Properties predicted by machine learning (not first-principles results):

With ML-r2SCAN+rVV10, we obtain for K(110) on V2C(110) (ζ-Fe2N structure) (remark: this method failed a lab check) an ideal work of separation of 1.06 J/m².
With ML-r2SCAN+rVV10, we obtain for TiN(001)/V-terminated VB2(0001) (remark: this method failed a lab check) an ideal work of separation of 3.24 J/m².
With ML-r2SCAN+rVV10, we obtain for La(001)/MoSi-terminated Mo3Si(001) (remark: this method failed a lab check) an ideal work of separation of 2.94 J/m².
With ML-r2SCAN+rVV10, we obtain for Co(0001)/MgF2(110) (remark: this method failed a lab check) an ideal work of separation of 0.61 J/m².
With ML-r2SCAN+rVV10, we obtain for Tl(0001)/MoN-terminated MoN(11−20) (remark: this method failed a lab check) an ideal work of separation of 1.62 J/m².
With ML-r2SCAN+rVV10, we obtain for Bi(0001) on YF3(001) (β-YF3 structure) (remark: this method failed a lab check) an ideal work of separation of 0.30 J/m².
Calculations on Ni(111) on Ta2C(01−11) (anti-CdI2 structure) with ML-r2SCAN+rVV10 (remark: this method failed a lab check) yield an ideal work of separation of 4.34 J/m².
With ML-r2SCAN+rVV10, we obtain for Re(0001)/WSi2(001) (remark: this method failed a lab check) an ideal work of separation of 4.69 J/m².
Calculations on Ga(010)/AlPO4(10−12) with ML-r2SCAN+rVV10 (remark: this method failed a lab check) yield an ideal work of separation of 0.42 J/m².
Calculations on Hf(0001)/Mg2SiO4(100) with ML-r2SCAN+rVV10 (remark: this method failed a lab check) yield an ideal work of separation of 1.41 J/m².
Calculations on Os(0001) on Li3PO4(110) (lithiophosphate structure) with ML-r2SCAN+rVV10 (remark: this method failed a lab check) yield an ideal work of separation of 0.67 J/m².
Calculations on Hf(0001)/C-terminated WC(0001) with ML-r2SCAN+rVV10 (remark: this method failed a lab check) yield an ideal work of separation of 6.59 J/m².
With ML-r2SCAN+rVV10, we obtain for CoAl(110)/LaOCl(001) (remark: this method failed a lab check) an ideal work of separation of 0.35 J/m².
With ML-r2SCAN+rVV10, we obtain for Rh(111)/Ta-terminated ε-TaN-type TaN(0001) (remark: this method failed a lab check) an ideal work of separation of 6.54 J/m².
Calculations on Re(0001)/Sr2TiO4(001) with ML-r2SCAN+rVV10 (remark: this method failed a lab check) yield an ideal work of separation of 1.11 J/m².
Calculations on Pb(111) on LiF(110) (rock salt structure) with ML-r2SCAN+rVV10 (remark: this method failed a lab check) yield an ideal work of separation of 0.32 J/m².